Estimates for ideal, clean interfaces

formula  functional  remark  W_sep [J/m^2]
Fm-3m Ir(111) on Pnma Ni2Si(001)  ML-r2SCAN+rVV10  -  4.9
Pnma Fe3C(010) on P6/mmm CoSn(0001)  ML-r2SCAN+rVV10  -  4.65
V-terminated VB2 (0001) with a Zn (0001) overlayer  ML-r2SCAN+rVV10  this method has passed no lab check, and failed one on pairs that react  3.52
Pm-3m CoGa(110) on C2/m Ni3Sn4(20-1)  ML-r2SCAN+rVV10  -  2.42
Im-3 IrP3 (100)/I41/amd BaCu2O2 (001)  ML-r2SCAN+rVV10  -  1.71
Cmcm ScGe (111)/Fm-3m YB12 (100)  ML-r2SCAN+rVV10  -  2.76
P-4m2 HgCdTe2 (112) [zincblende (110)]/Immm LiC (101)  ML-r2SCAN+rVV10  -  0.27
Fm-3m Pd(100) on Pnma PtSi(011)  ML-r2SCAN+rVV10  -  3.82
Cmc21 Cs2S3 (110)/Pmn21 Cu2MgSiSe4 (010)  ML-r2SCAN+rVV10  -  0.39
Pnma NiGe (101)/P4/nmm LaOF (101)  ML-r2SCAN+rVV10  this method failed a lab check: work of separation  1.03
I-4 Cu2ZnGeTe4 (001)/P4/nmm PbClF (001)  ML-r2SCAN+rVV10  -  0.36
Pm-3n Nb3Ge (111)/P-3m1 CaCd2P2 (0001)  ML-r2SCAN+rVV10  this method failed a lab check: work of separation  2.65